Rough figures, taken from calculations and perturbed at random.

System: substitutional B on Si site 2 (2 Ti, 3 Ge and 2 Si neighbors) in the amorphous Ti0.50(Si,Ge)0.50 contact layer on Si0.5Ge0.5 (sample 1); functional: approximate r2SCAN (VASP, unrelaxed); electron SBH shift: about 0.2 eV.
The table lists the approximate r2SCAN (VASP, relaxed) electron SBH shift for C for Si in plane 1 (site 3, with 2 Y and 3 Si as neighbours) at a contact of amorphous Y0.33Si0.67 on Si, sample 2 as -0.06 eV.
As for the Ge-site C impurity in the amorphous overlayer of the Ti0.50(Si,Ge)0.50/Si0.5Ge0.5 contact (wide sample #3, site #17, neighbors Ti ×5, Ge ×1, Si ×3), the electron SBH shift with approximate r2SCAN (VASP, relaxed) comes out at -0.12 eV.
The approximate HSE06 + SOC functional places the electron SBH shift for Ga for Si in plane 2 (site 4, with 1 Ti and 4 Si as neighbours) at a contact of amorphous Ti0.33Si0.67 on Si, sample 2 at about 0.29 eV.
Modelling S for Si in plane 3 (site 3, with 4 Si as neighbours) at a contact of amorphous Ti0.50(Si,Ge)0.50 on Si0.5Ge0.5, wide sample 6 with approximate HSE06 (VASP, unrelaxed), one finds that the electron SBH shift is about -0.7 eV.
The approximate r2SCAN (VASP, relaxed, k points: 4, spin orbit: False) result for the electron SBH shift of Sb for Si in plane 1 (site 1, with 3 Ti, 2 Ge and 1 Si as neighbours) at a contact of amorphous Ti0.62(Si,Ge)0.38 on Si0.5Ge0.5, sample 3 is about -0.14 eV.
Method: approximate HSE06 + SOC; property: electron SBH shift; structure: a-Pt0.50Si0.50/Si interface model 4 with Sb_Si in plane 3 (site 1, 4 Si in the first shell); value: about -0.8 eV.
For Sb for Si in plane 3 (site 3, with 4 Si as neighbours) at a contact of amorphous Ni0.50Si0.50 on Si, sample 4, the electron SBH shift at the approximate r2SCAN (VASP, unrelaxed) level of theory is -0.95 eV.
If you need the electron SBH shift for P substituting for Si in atomic layer 1 (site 3, coordinated by 2 Ti, 2 Ge and 2 Si) in sample 4 of an amorphous Ti0.33(Si,Ge)0.67 contact on Si0.5Ge0.5, approximate r2SCAN (VASP, relaxed) gives 0.0 eV.
Question: For the arsenic interstitial at site 3 (3 Ti, 2 Ge and 2 Si neighbours) in an amorphous Ti0.50(Si,Ge)0.50 contact layer on Si0.5Ge0.5 (sample 17), what is the electron SBH shift in approximate r2SCAN (VASP, relaxed, force limit: 0.01)? Answer: 0.0 eV.
In approximate r2SCAN (VASP, relaxed, force limit: 0.01), the electron SBH shift associated with a-Zr0.50Si0.50/Si interface model 3 with Ga_Si in plane 3 (site 1, 4 Si in the first shell) is about 0.28 eV.
Within approximate r2SCAN (VASP, relaxed), the electron SBH shift for a-Co0.50Si0.50/Si interface model 2 with Ga_Si in plane 3 (site 3, 4 Si in the first shell) comes to 0.39 eV.
Method: approximate r2SCAN (VASP, unrelaxed); property: electron SBH shift; structure: a-Ti0.33Si0.67/Si interface model 4 with Sn_Si in plane 2 (site 2, 4 Si in the first shell); value: about 0.0 eV.
Turning to the S_Si defect coordinated to 2 Ge and 2 Si at site 1 in plane 1 of Si0.5Ge0.5/a-Ti0.50(Si,Ge)0.50 junction sample 11, the approximate HSE06 + SOC electron SBH shift amounts to -0.14 eV.
We report the approximate r2SCAN (VASP, relaxed) electron SBH shift for the Ge-site P impurity in the amorphous overlayer of the Ti0.50(Si,Ge)0.50/Si0.5Ge0.5 contact (wide sample #4, site #6, neighbors Ti ×5, Ge ×1, Si ×1) as 0.1 eV.
The predicted electron SBH shift for a-Ti0.50Si0.50/Si interface model 23 with B_Si in plane 2 (site 1, 4 Si in the first shell), using approximate HSE06 + SOC, is 0.34 eV.
We report the approximate r2SCAN (VASP, relaxed) electron SBH shift for the selenium interstitial at site 1 (1 Ti, 4 Ge and 1 Si neighbours) in an amorphous Ti0.62(Si,Ge)0.38 contact layer on Si0.5Ge0.5 (sample 1) as 0.0 eV.
